Machine-learning estimates, not calculations

Compound & Symmetry & Case & Functional & Remark & Result \\
\hline
wurtzite zinc monoxide & - & complex of a Si dopant on an O site and an In dopant on a Zn site & surrogate HSE06 hybrid DFT & shallow levels aren't counted & (3+/+) level's depth below the conduction band minimum 2.06 eV \\
β-Ga2O3 & C2/m & Ba on Ga's site next to Ge on Ga's site & ML-predicted HSE06 hybrid DFT & shallow levels aren't counted & (+/0) level's depth below the conduction band minimum 3.21 eV \\
wurtzite aluminium nitride & #186 & complex of a Sb dopant on an Al site and a Hf dopant on an Al site & surrogate HSE06 hybrid DFT & shallow levels aren't counted & (-/2-) level's depth below the conduction band minimum 0.14 eV \\
h-BN & P63/mmc & C on N's site next to La on B's site & ML-estimated HSE06 hybrid DFT & shallow levels aren't counted & (+/0) level's depth below the conduction band minimum 3.44 eV \\